Task: estimate the ML-r2SCAN with HSE06 band edges result for Cl substituting for S (Cl_S) in RhSbS₃ [Pnma] (in the growth that favours it most) (remark: further charges may be stable).
Answer: formation energy with Fermi level in mid gap 0.75 eV

Task: estimate the ML-r2SCAN+rVV10 with HSE06 band edges result for Tb substituting for La (Tb_La) in LaMg₃P₃ [R3̄] (in the growth that favours it most) (remark: further charges may be stable).
Answer: formation energy with Fermi level in mid gap 0.16 eV

Q: What does an ML model of the study of a defect (r2SCAN, against HSE06's band edges) give for interstitial Be in HfZrO4 [P21] (remark: further charges may be stable)?
A: The defect's formation energy in mid-gap, under the growth that favours it is -0.29 eV.

Q: What does an ML model of the study of a defect (r2SCAN+rVV10, against HSE06's band edges) give for the Ag interstitial (Agᵢ) in InSiAs [Imm2] (remark: further charges may be stable)?
A: The defect's formation energy in mid-gap, under the growth that favours it is 1.45 eV.

Task: estimate the ML-r2SCAN with HSE06 band edges result for Cu on La's site in LaY7O12 [C2/c] (in the growth that favours it most) (remark: further charges may be stable).
Answer: formation energy with Fermi level in mid gap 1.02 eV

Task: estimate the ML-r2SCAN with HSE06 band edges result for a native Ac interstitial (Acᵢ) in Ac₃Al₅O₁₂ [Ia3̄d] (in the growth that favours it most) (remark: further charges may be stable).
Answer: formation energy with Fermi level in mid gap 3.61 eV

Task: estimate the ML-r2SCAN with HSE06 band edges result for Li substituting for Ca (Li_Ca) in gittinsite (CaZrSi₂O₇) (in the growth that favours it most) (remark: further charges may be stable).
Answer: formation energy with Fermi level in mid gap 0.02 eV

Task: estimate the ML model of the study of a defect (r2SCAN+rVV10, against HSE06's band edges) result for N substituting for Se (N_Se) in Cd₄SeS₃ [Pmn2₁] (remark: further charges may be stable).
Answer: defect's formation energy in mid-gap, under the growth that favours it 3.04 eV

Q: What does an ML model of the study of a defect (r2SCAN, against HSE06's band edges) give for Ni substituting for Y (Ni_Y) in Y₂MoO₆ [Aea2] (remark: further charges may be stable)?
A: The defect's formation energy in mid-gap, under the growth that favours it is 1.72 eV.

Task: estimate the ML-r2SCAN+rVV10 with HSE06 band edges result for a S antisite on the In site (S_In) in InGaSe₂S [Cmc2₁] (in the growth that favours it most) (remark: further charges may be stable).
Answer: formation energy with Fermi level in mid gap 1.75 eV

Task: estimate the ML-r2SCAN with HSE06 band edges result for F substituting for O (F_O) in AuTaO₄ [Pnna] (in the growth that favours it most) (remark: further charges may be stable).
Answer: formation energy with Fermi level in mid gap 0.23 eV

Task: estimate the ML-r2SCAN with HSE06 band edges result for O vacancy in RuO4 [C2/c] (in the growth that favours it most) (remark: further charges may be stable).
Answer: formation energy with Fermi level in mid gap 0.99 eV

Q: What does an ML model of the study of a defect (r2SCAN, against HSE06's band edges) give for a substitutional Dy impurity at the Ge site in Ag$_{6}$GeO$_{4}$(SO$_{4}$) [No. 141] (remark: further charges may be stable)?
A: The defect's formation energy in mid-gap, under the growth that favours it is 2.87 eV.

Task: estimate the ML-r2SCAN+rVV10 with HSE06 band edges result for Eu substituting for In (Eu_In) in InGaP₂ [I4̄2d] (in the growth that favours it most) (remark: further charges may be stable).
Answer: formation energy with Fermi level in mid gap 2.07 eV

Task: estimate the ML-r2SCAN with HSE06 band edges result for N on O's site in MgGa2O4 [Fd-3m] (in the growth that favours it most) (remark: further charges may be stable).
Answer: formation energy with Fermi level in mid gap 2.74 eV

Q: What does ML-r2SCAN+rVV10 with HSE06 band edges give for the Li interstitial (Liᵢ) in Ba₂AgSb [Fm3̄m] (in the growth that favours it most) (remark: further charges may be stable)?
A: The formation energy with Fermi level in mid gap is 0.90 eV.